Surrogate-model predictions

Task: estimate the ML-predicted DFT-HSE06 result for P on Al's site next to interstitial H in rhombohedral LaAlO3 [R-3c].
Answer: binding energy (positive if they attract) (P_Al(+2) + H_i(-1) → P_Al–H_i(+1)) 1.28 eV

Q: What does surrogate DFT-HSE06 give for Lu_Sn–Sc_Sn in alpha-SnO [#129] (remark: shallow levels aren't counted)?
A: The transition level above valence band (0/-2) is 0.53 eV.

Task: estimate the ML-DFT-r2SCAN result for I migration by the interstitial mechanism in SiC [P63mc] (4H, charge +1).
Answer: migration barrier 1.76 eV

Q: What does ML-DFT-HSE06 give for Ga_i diffusion in bixbyite In2O3 [#206] (q = +1)?
A: The migration barrier is 1.1 eV.

Task: estimate the ML-predicted DFT-r2SCAN result for I migration by the vacancy mechanism in BeO [P63mc] (wurtzite, on O's site, paired with a vacancy of O, charge -1).
Answer: migration barrier 5.36 eV

Q: What does ML-predicted DFT-HSE06 give for N_Si–Pd_Si in Si?
A: The binding energy (positive if they attract) (Fermi level at the conduction band's bottom) is 1.56 eV.

Q: What does surrogate DFT-HSE06 give for Be on W's site next to Si on W's site in 2H-WSe2 [P63/mmc] (remark: shallow levels aren't counted)?
A: The transition level above valence band (0/-1) is 0.42 eV.

Task: estimate the ML-DFT-HSE06 result for Lu_Mo–Nb_Mo in molybdenite (MoS2) [#194].
Answer: binding energy (positive if they attract) (Lu_Mo(-1) + Nb_Mo(-1) + h⁺ → Lu_Mo–Nb_Mo(-1)) -0.14 eV

Q: What does surrogate DFT-r2SCAN give for N migration by the interstitial mechanism in YF3 [Pnma] (orthorhombic, charge -1)?
A: The migration barrier is 0.72 eV.

Q: What does estimated DFT-HSE06 give for Ti_Mg–Li_i in MgO (remark: shallow levels aren't counted)?
A: The transition level above valence band (+3/+2) is 2.64 eV.

Q: What does ML-DFT-HSE06 give for Si_Zn–Ta_In in InGaZnO4 [#10] (ordered arrangement of the alloy atoms)?
A: The binding energy (positive if they attract) (Si_Zn(+2) + Ta_In(+2) → Si_Zn–Ta_In(+4)) is -0.92 eV.

Q: What does ML-estimated DFT-HSE06 give for Zr_Zn–H_i in ZnO?
A: The binding energy (positive if they attract) (Fermi level at the conduction band's bottom) is -0.37 eV.

Q: What does ML-predicted DFT-HSE06 give for C_O–O_Al in α-Al2O3?
A: The binding energy (positive if they attract) (C_O(+3) + O_Al(+1) → C_O–O_Al(+4)) is 3.6 eV.

Task: estimate the estimated DFT-HSE06 result for Cl_i–Ni_i in h-BN (remark: shallow levels aren't counted).
Answer: transition level above valence band (+2/+1) 0.84 eV

Q: What does ML-estimated DFT-HSE06 give for interstitial Be next to interstitial O in HfO2 [Pca21] (remark: shallow levels aren't counted)?
A: The transition level above valence band (0/-2) is 4.75 eV.

Task: estimate the surrogate DFT-r2SCAN result for Ni_i diffusion in InP (q = 0).
Answer: migration barrier 0.7 eV

Task: estimate the ML-DFT-HSE06 result for Mg on Ga's site next to P on Ga's site in β-Ga2O3 [C2/m].
Answer: binding energy (positive if they attract) (Mg_Ga(-1) + P_Ga(0) → Mg_Ga–P_Ga(-1)) 0.25 eV

Q: What does ML-estimated DFT-HSE06 give for Li_In–Ta_In in CuAu-type In0.5Ga0.5As (ordered arrangement of the alloy atoms)?
A: The binding energy (positive if they attract) (Li_In(-2) + Ta_In(+2) → Li_In–Ta_In(0)) is 1.06 eV.

Q: What does surrogate DFT-HSE06 give for As_O–O_Zr in ordered Hf0.5Zr0.5O2 [#7] (ordered arrangement of the alloy atoms) (remark: shallow levels aren't counted)?
A: The transition level above valence band (+5/+3) is 1.62 eV.

Q: What does surrogate DFT-HSE06 give for S_Se–Te_Se in ZnSe?
A: The binding energy (positive if they attract) (S_Se(0) + Te_Se(0) → S_Se–Te_Se(0)) is 0.1 eV.

Task: estimate the ML-predicted DFT-HSE06 result for C_Ge–S_O in alpha-quartz GeO2.
Answer: binding energy (positive if they attract) (C_Ge(0) + S_O(+1) → C_Ge–S_O(+1)) 1.38 eV

Task: estimate the surrogate DFT-HSE06 result for As on N's site next to Y on Ga's site in wurtzite GaN [P63mc].
Answer: binding energy (positive if they attract) (As_N(0) + Y_Ga(0) → As_N–Y_Ga(0)) -0.37 eV

Q: What does ML-DFT-r2SCAN give for v_O-mediated Si_O diffusion in monoclinic ZrO2 [#14] (q = 0)?
A: The migration barrier is 2.6 eV.

Q: What does estimated DFT-HSE06 give for Ba on Al's site next to Mn on Al's site in wurtzite AlN [P63mc]?
A: The binding energy (positive if they attract) (Ba_Al(0) + Mn_Al(+1) → Ba_Al–Mn_Al(+1)) is 1.02 eV.